Estimates, from a fitted model

Columns: ML-estimated static dielectric constant; ML-estimated thermal conductivity λ [W/(cm K)]; ML-estimated energy gap [eV]
Mg0.25Cd0.75O | 15.8 0.062 2.77
LiVCoO4 | 10.8 0.027 2.14
Ru3KBr10 | 6.7 0.0074 0.98
CoBa2C2O7 (P-42_1m, tetragonal) | 8.3 0.019 3.85
Ba4Ti1.22Pt1.78O10 (Cmce) | 16.8 0.016 2.24
CdMnO6Yb2 | 19.8 0.024 1.98
Co1.93Zn1.07O4 | 9.9 0.10 2.02
CuTa2ZrO8 | 30.4 0.025 2.24
GeO | 14.2 0.064 1.97
EuH5AsCO7 | 6.4 0.015 3.17
Ge0.89Sn0.11Te | 101 0.012 0.62
Ba2TmV0.94Cr0.06Ce0.018O6.04 | 19.2 0.024 2.18
CaAgN | 17.5 0.035 1.09
Ir3ZrSr4O12 | 22.1 0.021 0.54
Ba0.1Sr1.9MgSi2O7 | 8.2 0.021 7.00
BaCl0.95Br0.05F | 7.8 0.017 7.66
Ca0.65La0.35CuO3 | 22.6 0.031 1.00
ZnP3O7 | 7.2 0.029 5.68
Rb3Nb9(TeS8)4 | 14.1 0.013 1.42
TaO2I | 25.9 0.033 2.02
Pr2SiGeN2O4 | 13.9 0.029 4.18
Sc5KBaO9 | 18.0 0.028 4.97
Pb0.9Ag0.1O1.968 | 22.4 0.038 1.86
CuSiF6 | 4.69 0.032 4.55
BAsS4 | 7.6 0.044 2.67
W3Ni9Cr2Ba4O28 | 11.5 0.026 2.05
Eu0.77Ti1.23O3 | 28.2 0.029 1.08
KSTiN (Pbcm, orthorhombic) | 16.8 0.041 1.69
NaBrO2 | 6.2 0.017 2.98
W3Fe2O8 | 14.6 0.053 1.10
WCrPrO6 (Pna2_1, orthorhombic) | 22.2 0.023 2.17
C4SN4O2 | 3.68 0.026 3.94